Q: What does ML-HSE give for RbKSiO3 (C2/c)?
A: The heat of formation is -2.37 eV per atom.

Q: What does ML-GGA-PBEsol give for TiZrN₂ (R3̄m)?
A: The room-temperature resistivity is 16.6 μΩ-cm.

Task: estimate the ML model of the study of adsorption in HSE06 (starting from r²SCAN's structures) result for the Fe₄LaGe₆ (1 0 3) surface (I4̄2m).
Answer: OH adsorption energy (HSE06) -0.99 eV

Q: What does ML-r²SCAN with HSE06 band edges give for AlN(0001) covered by VRh₃ (remark: this method failed a lab check)?
A: The n-type SBH is 3.31 eV.

Q: What does ML-r²SCAN with HSE06 band edges give for a Cr atom occupying an Ag lattice site in AgDySe₂ (P2₁2₁2₁) (Δμ at the growth limit of lowest defect ΔHf) (remark: further charges may be stable)?
A: The ΔHf (EF = E_VBM + Eg/2) is 1.26 eV.

Task: estimate the ML-r²SCAN+rVV10 result for the Cu₂Al₂MgSrTe₆ (1 3 0) surface (Cmcm).
Answer: E_vac − E_VBM 4.77 eV

Task: estimate the ML-r²SCAN+rVV10 with HSE06 band edges result for a N atom occupying a Se lattice site in AlSiSe₃ (P3̄1m) (remark: further charges may be stable).
Answer: acceptor ionization energy (0/−) 0.71 eV

Q: What does ML-r²SCAN give for the Ir₂YGe₂ (1 0 3) surface (I4/mmm)?
A: The surface energy per unit area is 1.33 J/m2.

Q: What does ML-r²SCAN give for a neutral Ag vacancy defect in Cu₂AgTeO₆ (C2/c) (silver-rich environment)?
A: The E_form is 1.87 eV.

Task: estimate the ML-r²SCAN+rVV10 result for LuNa₃Rb₂Br₂₈ (Fm3̄m).
Answer: average electron effective mass 0.74 m0

Task: estimate the ML-HSE06 + spin-orbit coupling result for Hg0.5Cd0.5Se/InAs0.25P0.4375Sb0.3125 on GaSb(110) (remark: this method failed a lab check).
Answer: valence band offset of Hg₀.₅Cd₀.₅Se with respect to InAs₀.₂₅P₀.₄₃₇₅Sb₀.₃₁₂₅ -0.57 eV

Q: What does ML-r²SCAN give for Bi₆LaSbS₁₂ (P2₁/m)?
A: The high-frequency dielectric constant ε∞ (r2SCAN) is 10.7.

Task: estimate the ML-r²SCAN result for Al₅Zn₃Sr₂ (P4̄m2).
Answer: estimated band gap 0.00 eV

Task: estimate the ML-r²SCAN result for the Al₉Ir₂ (1 0 1̄) surface (P2₁/c).
Answer: surface energy per unit area 1.44 J/m2

Q: What does ML-r²SCAN give for the CaBaS₂ (1 1 0) surface (P4/n) (from the bulk band edges)?
A: The E_vac − E_VBM is 4.54 eV.

Q: What does ML-r²SCAN give for Zn₃AgY₄ (R3̄m)?
A: The estimated band gap is 0.00 eV.

Task: estimate the ML-r²SCAN result for Li₆Ba₂O₅ (I4₁/amd) (remark: without LO-TO splitting).
Answer: top zone-centre optical mode 645 cm⁻¹

Q: What does ML-r²SCAN give for melt-quenched amorphous aluminum lanthanum yttrium hafnium oxynitride (Al₀.₅₉La₀.₂₁Y₀.₁₅Hf₀.₀₅O₀.₇₇₈N₀.₄₉₈) (remark: a learned potential made the glass)?
A: The low-frequency dielectric constant is 15.8.

Task: estimate the ML-r²SCAN+rVV10 with HSE06 band edges result for monolayer MoSSe (S side down) on Ir(100) (remark: this method failed a lab check).
Answer: n-type SBH 0.75 eV

Task: estimate the ML-r²SCAN+rVV10 result for melt-quenched amorphous Si₀.₅₄Al₀.₃₇Ge₀.₀₉Ox (remark: a learned potential made the glass).
Answer: energy of formation from the elements -2.89 eV per atom

Task: estimate the ML-r²SCAN result for Ir₉Y₄Sb₅ (R3̄m).
Answer: room-temperature resistivity 101 μΩ-cm

Q: What does ML-r²SCAN give for an amorphous SiO₂/HfO₂ stack with an oxide layer whose cations are 75% gadolinium and 25% polonium (remark: a learned potential made the glass; this method failed a lab check; the HfO2 is largely crystalline)?
A: The threshold voltage shift is -0.723 V.

Q: What does ML-r²SCAN give for Ba3PdPt (P21/m)?
A: The estimated band gap is 0.00 eV.

Task: estimate the ML-r²SCAN result for Mg15Ti2O14NF4 (P2/m).
Answer: heat of formation -3.03 eV per atom